Estimated by a model fitted to DFT

Q: What does ML-HSE give for Pt on Si's site next to interstitial H in 4H-SiC [P63mc]?
A: The binding energy (positive if they attract) (Pt_Si(-1) + H_i(+1) → Pt_Si–H_i(0)) is 1.78 eV.

Q: What does surrogate HSE give for $\mathrm{Al_{i}}$-$\mathrm{As_{O}}$ in alpha-Al$_{2}$O$_{3}$ [R$\bar{3}$c]?
A: The binding energy (positive if they attract) (As_O(-1) + Al_i(+1) → As_O–Al_i(0)) is 1.58 eV.

Q: What does ML-estimated HSE give for $\mathrm{Cr_{i}}$-$\mathrm{Ga_{Zr}}$ in monoclinic ZrO$_{2}$ [P2$_{1}$/c]?
A: The binding energy (positive if they attract) (Ga_Zr(-1) + Cr_i(-1) → Ga_Zr–Cr_i(-2)) is 0.63 eV.

Task: estimate the estimated r²SCAN result for vacancy-mediated Mn diffusion on the Zn sublattice in wurtzite ZnO [P6$_{3}$mc] (neutral).
Answer: migration barrier 1.3 eV